Estimates, from a fitted model

# ML-estimated energy gap [eV]; ML-estimated melting point [K]
O7 Rh2 Tc2 is 0.81, 1683
Ag3 Er2 K1 S5 is 2.40, 1350
CdSnTe2 is 0.37, 964
K6Ta1.5P2.5S25 is 2.38, 749
Ge3 Rb2 Se8 Sr1 is 2.22, 921
Ga1.8Al0.2GePbSe6 is 1.99, 991
Sr2Ca0.2Ba0.8WO6 is 3.65, 2316
Ba1.724H2.447Br0.94Cl0.06 is 3.14, 1089
Ba2In0.9Tl0.1SbSe5 is 1.90, 1163
O5 P2 Sr2 is 4.76, 1296
SbPbAgSe3 is 0.76, 871
Ba3C0.6Sb1.4S6 is 2.31, 1260
K1 Sb1 Se8 W2 is 1.38, 956
orthorhombic Na1 S5 Sb1 Sm2 (Ima2) is 1.94, 1340
GaSb0.51As0.49 is 0.80, 1139
Cd1 Ce1 Cu1 Se3 is 1.65, 1337